Surrogate-model predictions

1. I4/mcm TiSb$_2$(101)/Pnma ThSe$_2$(100): estimated r²SCAN+rVV10 (remark: this method failed a lab check: work of separation) work of separation 0.9 J/m²
2. Pm$\bar{3}$m CuAu$_3$(110)/Pm$\bar{3}$m NbIr$_3$(100): estimated r²SCAN+rVV10 work of separation 4.3 J/m²
3. P42/mnm MgF2(110) on Fm-3m CeO2(110): estimated r²SCAN+rVV10 work of separation 0.8 J/m²
4. P6$_3$/mmc Mg(0001)/C2/c SrAl$_4$O$_7$(110): estimated r²SCAN+rVV10 (remark: this method failed a lab check: work of separation) work of separation 1.2 J/m²